Ag₂HfGeB₂S₈ (space group P3̄, no. 147) was studied in ML-DD-r²SCANH with spin-orbit coupling, where its predicted energy band gap equals 2.0 eV.
CaYSnN3 (space group Cc) was studied in ML-DFT-HSE06, where its predicted energy band gap equals 2.9 eV.
ordered Cs₁.₅Rb₁.₅SCl (space group Ama2, no. 40) was studied in ML-DD-r²SCANH with spin-orbit coupling, where its predicted energy band gap equals 4.6 eV.
BaTiGaTe₆Rh (space group P4̄2m, no. 111) was studied in ML-DFT-HSE06, where its predicted energy band gap equals 0.5 eV.
Within ML-DFT-HSE06, CaAuSe₂O₆ (space group C2/c, no. 15) is found to have a predicted energy band gap of 2.2 eV.
HfZn₄O₆ (space group I4̄2d, no. 122) was studied in ML-DFT-HSE06, where its predicted energy band gap equals 3.5 eV.
Within ML-DFT-HSE06, CdMg₂As₂ (space group Pmma, no. 51) is found to have a predicted energy band gap of 1.1 eV.
Within ML-DFT-HSE06, Pb27S26Br (space group F-43m) is found to have a predicted energy band gap of 0.0 eV.
Within ML-DFT-HSE06, NiCu₇O₈ (space group P4/mmm, no. 123) is found to have a predicted energy band gap of 2.3 eV.
Within ML-HSE06 with spin-orbit coupling, ZnBe₅Sb₂Te₅ (space group P2₁2₁2₁, no. 19) is found to have a predicted energy band gap of 1.5 eV.
Within ML-HSE06+D3, As2P (space group P-3m1) is found to have a predicted energy band gap of 0.1 eV.
FeMnF₅ (space group P2₁/c, no. 14) was studied in ML-DFT-HSE06, where its predicted energy band gap equals 2.9 eV.
Within ML-DFT-HSE06, CsRu(CN)3 (space group I-43m) is found to have a predicted energy band gap of 4.1 eV.
Within ML-DFT-HSE06, Sn₄Rh₅Pr₂ (space group Fmmm, no. 69) (remark: 4f levels left out) is found to have a predicted energy band gap of 0.0 eV.
Within ML-DFT-HSE06, Bi₅SnV₃Sb₈ (space group R3m, no. 160) is found to have a predicted energy band gap of 0.0 eV.
Within ML-HSEsol, Ce4Y2Ga2Bi2O15 (space group P1) is found to have a predicted energy band gap of 2.1 eV.
Within ML-HSE06+D3, Ta₄PbSb₂Bi (space group I4̄2m, no. 121) is found to have a predicted energy band gap of 0.0 eV.
Within ML-DFT-HSE06, Ba₅Si₂As₆ (space group Pbam, no. 55) is found to have a predicted energy band gap of 0.5 eV.
Within ML-DFT-HSE06, SnCaAs₂ (space group I4̄2d, no. 122) is found to have a predicted energy band gap of 1.3 eV.
Within ML-DD-r²SCANH with spin-orbit coupling, Hf2ON2 (space group R-3c) is found to have a predicted energy band gap of 3.4 eV.
Within ML-DFT-HSE06, Mo₂ZnRb₂O₈ (space group I4̄, no. 82) is found to have a predicted energy band gap of 5.7 eV.
Within ML-DFT-HSE06, AlSrRbF₆ (space group Imma, no. 74) is found to have a predicted energy band gap of 8.9 eV.
Within ML-DFT-HSE06, As8H8FCuN2 (space group P-1) is found to have a predicted energy band gap of 2.1 eV.
Zn₂Be₇As₂Te₆ (space group P1̄, no. 2) was studied in ML-DFT-HSE06, where its predicted energy band gap equals 2.2 eV.
Within ML-DFT-HSE06, WTl₂Se₄ (space group Pnma, no. 62) is found to have a predicted energy band gap of 2.0 eV.
WIr₃V₂Sc₂O₁₆ (space group Cmmm, no. 65) was studied in ML-DFT-HSE06, where its predicted energy band gap equals 0.2 eV.
Within ML-HSE06+D3, Cs2GeSe3 (space group C2/m) is found to have a predicted energy band gap of 2.6 eV.
Within ML-DFT-HSE06, BiTiZrGdO₇ (space group Fd3̄m, no. 227) is found to have a predicted energy band gap of 4.1 eV.
Within ML-DFT-HSE06, ULa₂O₆ (space group P2₁2₁2₁, no. 19) is found to have a predicted energy band gap of 3.9 eV.
Ba2Pb(OH)8 (space group P21/c) was studied in ML-DFT-HSE06, where its predicted energy band gap equals 4.1 eV.
SiSeF₈ (space group P1, no. 1) was studied in ML-DFT-HSE06, where its predicted energy band gap equals 7.2 eV.
AgAcSe₂ (space group I4₁md, no. 109) was studied in ML-DD-RSH-CAM, where its predicted energy band gap equals 1.8 eV.